ML-r2SCAN+rVV10 gives Rb₂TeBr₄Cl₂ [#225] a m_h of 1.19 m_e. ML-r2SCAN meta-GGA predicts that RbLi5B7H15F12 [R3] has a m_h of 17.9 m_e. ML-r2SCAN+rVV10 predicts that Ag2SiTeSe4 [P1] has a m_h of 0.84 m_e. ML-r2SCAN meta-GGA gives Cs₄CuGaPo₄ [#23] a m_h of 1.95 m_e. ML-r2SCAN meta-GGA predicts that Al3Ti4Ta2NbO20 [Cm] has a m_h of 3.05 m_e. ML-r2SCAN meta-GGA gives Na₃Li₁₅TaAu₃O₁₆ [#12] a m_h of 3.3 m_e. ML-r2SCAN meta-GGA predicts that Ba₂Hf₂Ge₃O₁₂ [#19] has a m_h of 15.4 m_e. ML-r2SCAN+rVV10 predicts that Tl₂GaH₃SBr₆ [#10] has a m_h of 1.70 m_e.